# ML estimates for real and hypothetical materials

crystal & space group & method & interband ε2 (1.5 eV) \\
\hline
Ca2ZnSi2Ag3 & Cmmm, no. 65 & ML-r²SCAN & 13.8 \\
Ba9Bi6As8Au14 & R-3m, no. 166 & ML-r²SCAN+rVV10 & 16.7 \\
Mo2AsN & P6_3/mmc, no. 194 & ML-r²SCAN & 32.3 \\
In6Pt6Mg & P6/mmm, no. 191 & ML-r²SCAN & 18.0 \\
AuNi2In4V2N5 & Pmmn, no. 59 & ML-r²SCAN & 18.5 \\
HfHgFe4 & F-43m & ML-r²SCAN & 28.4 \\
Pt5Al2 & R-3m & ML-r²SCAN & 28.2 \\
Al4Au4Ga3 & Immm, no. 71 & ML-r²SCAN & 27.6 \\
WRh29Fe7V4Mn21 & P3m1, no. 156 & ML-r²SCAN & 35.3 \\
AuPd4Te & P2_1/m, no. 11 & ML-r²SCAN & 27.4 \\
ZnScCaSi3 & Fmmm, no. 69 & ML-r²SCAN & 18.4 \\
Y2CSe & P63/mmc & ML-r²SCAN & 7.3 \\
Y8C3Sn4S & R-3m, no. 166 & ML-r²SCAN & 15.6 \\
Ni6Sc4Y7La2 & P4/m, no. 83 & ML-r²SCAN & 24.9 \\
GaZnPtV & F-43m, no. 216 & ML-r²SCAN & 14.1 \\
BiMg3Te4 & I4/mmm, no. 139 & ML-r²SCAN+rVV10 & 0.63 \\
VWN2 & P63/mmc & ML-r²SCAN & 18.4 \\
Cd4Rh5Si & P4/mmm, no. 123 & ML-r²SCAN & 18.5 \\
ZrScSe3 & P-1, no. 2 & ML-r²SCAN & 2.72 \\
Si2SnSe3 & P2_1/m, no. 11 & ML-r²SCAN+rVV10 & 6.10 \\
Os2TiScBa2O12 & Pm, no. 6 & ML-r²SCAN & 1.95 \\
MnPdSb & F-43m & ML-r²SCAN & 3.26 \\
Pt22NiCr3Al2Nb2 & Immm, no. 71 & ML-r²SCAN & 40.2 \\
Cu16Fe3Y4 & P4/mmm, no. 123 & ML-r²SCAN & 23.0 \\
ZnNi6La2Ge & R-3m, no. 166 & ML-r²SCAN & 28.4 \\
TaCr5As4W3 & P312, no. 149 & ML-r²SCAN & 31.5 \\
Ag3Al & I4/mmm, no. 139 & ML-r²SCAN & 9.8 \\
Sn2Y3Ge4 & C2/m, no. 12 & ML-r²SCAN & 29.2 \\
Pt3Zn5Y2 & I4/m, no. 87 & ML-r²SCAN & 23.5 \\
Ca3ScGa6SiPd4 & P4/nmm, no. 129 & ML-r²SCAN & 20.3 \\
Cu3Rh4 & R-3m, no. 166 & ML-r²SCAN & 36.8 \\
AlAgSc2 & Pmma, no. 51 & ML-r²SCAN & 23.9 \\